Approximate values from a learned model for possibly hypothetical materials:

[ML-r2SCAN+rVV10] bilayer HfNBr (group 59) (remark: this method failed a lab check): work of separation W_sep = 0.254 J m-2
[ML-r2SCAN+rVV10] Nb2PdSe6 in bilayer form (remark: this method failed a lab check): work of separation W_sep = 0.355 J m-2
[ML-r2SCAN+rVV10] bilayer BiCCl (remark: this method failed a lab check): work of separation W_sep = 0.287 J m-2
[ML-r2SCAN+rVV10] NbTe2 in bilayer form (remark: this method failed a lab check): work of separation W_sep = 0.452 J m-2
[ML-r2SCAN+rVV10] CuF(SRb) in bilayer form (remark: this method failed a lab check): work of separation W_sep = 0.290 J m-2
[ML-r2SCAN+rVV10] Nb2PS2 in bilayer form (remark: this method failed a lab check): work of separation W_sep = 0.386 J m-2
[ML-r2SCAN+rVV10] AgBiP2S6 in bilayer form (remark: this method failed a lab check): work of separation W_sep = 0.267 J m-2
[ML-r2SCAN+rVV10] Cd2Cl(OH)3 in bilayer form (remark: this method failed a lab check): work of separation W_sep = 0.451 J m-2
[ML-r2SCAN+rVV10] NbPtSe5 in bilayer form (remark: this method failed a lab check): work of separation W_sep = 0.360 J m-2
[ML-r2SCAN+rVV10] Al2SbTe2 in bilayer form (remark: this method failed a lab check): work of separation W_sep = 0.236 J m-2
[ML-r2SCAN+rVV10] LaAgP2Se6 in bilayer form (remark: this method failed a lab check): work of separation W_sep = 0.261 J m-2
[ML-r2SCAN+rVV10] bilayer Au2TeSe4 (remark: this method failed a lab check): work of separation W_sep = 0.357 J m-2